Estimated by a model fitted to DFT

formula, functional, remark, work of separation [J/m²]
ZrSi2 (010) grown on cubic GeTe (100), ML-r2SCAN+rVV10, this method failed a lab check: work of separation, 1.9
PtSn2 (110) grown on Ni3C (10-14), ML-r2SCAN+rVV10, -, 3.3